Estimates, from a fitted model

Columns: ML-estimated band gap [eV]; ML-estimated linear thermal expansivity [10⁻⁶/K]; ML-estimated high-frequency dielectric constant
O₁₁H₆.₈Cs₀.₂P = 4.98 35.4 2.3
AlAs₀.₄₉Sb₀.₅₁ = 1.68 4.4 9
Na₆AsS₅Br = 2.66 30.8 3.5
Al3CuSe5 = 2.80 8.6 5.7
K₀.₉Rb₀.₁Cl = 8.24 38.8 2.2
Br₆Cs₁.₉₈K₀.₀₂Pd = 1.58 43.7 4.6
Cd₀.₉₉₉₁V₀.₀₀₀₉Se = 1.76 3.5 6.1
Zn₀.₀₁In₀.₉₉Sb₀.₉₉Se₀.₀₁ = 0.26 5.3 15
I4₁/amd YbV₂LaO₈ = 3.38 4.3 3.8
KH₀.₉₂Cl₀.₀₈ = 5.31 36.3 2.5
Pnma K₀.₉₅Cs₀.₀₅Li₂BO₃ = 6.09 22.7 2.4
Cc Na₃Ta₂AsS₁₁ = 2.19 23.6 5.0
Fm-3m Cs₂Ce₀.₅AgSb₀.₅Br₆ = 2.23 26.3 4.0
Sr₃Se₄ = 1.89 15.5 6.0
LiGa0.5Cr0.5Ge2Se6 = 1.68 11.5 6.7
C2/m CoC2(ON)2 = 3.90 13.3 3.2
Mn₂Si₀.₁₂Ge₂.₈₈O₈ = 3.59 7.1 3.5
La₄InSbSe₉ = 1.50 12.9 8
Cs₁₂Te₄S₁₃ = 2.05 31.0 4.1
EuGd₃AlS₇ = 1.94 11.6 6.2
Tl₂P₂Pb₃Cl₆O₂₆ = 4.38 27.3 3.4
Er₂Ir₂MnTe₂O₁₄ = 1.33 5.6 5.0
CsSnI₀.₈F₂.₂ = 3.28 27.7 3.3
P6₃mc Hg₀.₉Zn₀.₁Se = 0.48 5.5 10
Na₃Mn₅S₆I₄O₃₀ = 3.70 17.5 3.0
Pnn2 Cu2BiO3 = 1.32 11.3 7.2
CCl₂ = 5.47 36.1 3.0
Rb₂PdI₂Cl₄ = 1.57 42.4 6.2
Te0.2Si0.8C = 2.42 3.9 7.0
CdSe₀.₉₃Te₀.₀₇ = 1.65 3.9 6.3
AlInSeCl4 = 3.50 23.5 3.2
Au₂Se = 1.83 11.2 7.3